Estimated by a model fitted to DFT

monoclinic HfO2, As_O with a neighbouring V_O, q = +3
functional: ML-estimated r2SCAN
hopping barrier for long-range diffusion: 2.71 eV